Estimated by a model fitted to DFT

P21/m ZrTe3(001) on Pm-3m KZnF3(110); ML-predicted r2SCAN+rVV10 (remark: this method failed a lab check: work of separation); work of separation W_sep: 0.3 J m⁻²
Im-3m V(110) on Fm-3m NiSi2(110); ML-predicted r2SCAN+rVV10; work of separation W_sep: 4.25 J m⁻²
hexagonal Hf (10-10) covered by hexagonal Dy (0001); ML-predicted r2SCAN+rVV10; work of separation W_sep: 2.93 J m⁻²
rhombohedral FeBO3 (0001) covered by SnSe (100) (Pnma); ML-predicted r2SCAN+rVV10; work of separation W_sep: 0.72 J m⁻²
orthorhombic YGe3 (001) covered by hexagonal PdTe (0001); ML-predicted r2SCAN+rVV10; work of separation W_sep: 2.55 J m⁻²
tetragonal CuInS2 (110) covered by cubic ThO2 (110); ML-predicted r2SCAN+rVV10; work of separation W_sep: 1.21 J m⁻²
hexagonal BaAgP (0001) covered by cubic VRh3 (111); ML-predicted r2SCAN+rVV10 (remark: this method failed a lab check: work of separation); work of separation W_sep: 1.03 J m⁻²
tetragonal AgLaOS (001) covered by tetragonal LaOBr (001); ML-predicted r2SCAN+rVV10; work of separation W_sep: 0.55 J m⁻²